entry: Nd₂Ge₂O₇ | ML-estimated Young's modulus E | 139 GPa
Ti₀.₂₁V₀.₇₉C (RT): ML-estimated Young's modulus E = 483 GPa